* Ti₃Ni₈Sb (R3m, No. 160): ML-DFT (r2SCAN) N(EF) including spin-orbit coupling 0.86 per eV per atom
* SiSBr₂ (Pna2₁, No. 33): ML-DFT (r2SCAN) mass density 2.89 g/cm3
* Sc2CoAgSn2 (P3m1): ML-DFT (r2SCAN) bulk modulus B 83 GPa
* Ba5LaCuSb4Te2S12 (P-1): ML-hybrid DFT (HSE06) electronic zero-frequency reflectivity R(0) 0.198